{"compound": "Ta5Ti5Rh2", "space_group": "C2/m, No. 12", "method": "ML-r²SCAN", "volume per atom [Å^3/atom]": 17}
{"compound": "Ba20GaRu11O48", "space_group": "Pm", "method": "ML-r²SCAN", "volume per atom [Å^3/atom]": 16}